Machine-learning estimates, not calculations

According to ML-HSE06, C_O–F_i in o-HfO2 [Pca2_1] (remark: shallow levels aren't counted) has a charge-state transition level (3+/+) under the CBM of 3.04 eV.